Surrogate-model predictions

Compound, Case, Theory, Migration barrier [eV]
4H-SiC, "migration of the Bi_{C}–V_{C} pair, q = -1", surrogate DFT-r2SCAN, 4.77